Approximate values from a learned model for possibly hypothetical materials.

ML-r²SCAN run on Mg₇O₃₂SrZn₂₄ (space group No. 1) finished: electron effective mass = 0.29 m0
ML-r²SCAN run on HSQ (space group No. 37) finished: electron effective mass = 0.86 m0
ML-HSE06 with spin-orbit coupling where it matters, over all directions run on Mg₆N₁₆Si₅Sn₃Zn₂ (space group No. 1) finished: electron effective mass = 0.34 m0
ML-r2SCAN+U run on F₆IrMg (space group No. 148) finished: electron effective mass = 22.8 m0
ML-r2SCAN+rVV10 run on CsB5O6(OH)4·2H2O (space group Aea2) finished: electron effective mass = 0.57 m0
ML-r2SCAN+rVV10 run on CsP₂S₇Sc (space group No. 5) finished: electron effective mass = 1.29 m0
ML-r2SCAN+rVV10 run on Cl₄LiTl (space group No. 88) finished: electron effective mass = 0.68 m0
ML-r2SCAN+rVV10 run on Rb₃Sc₃Se₈Sn (space group No. 166) finished: electron effective mass = 0.35 m0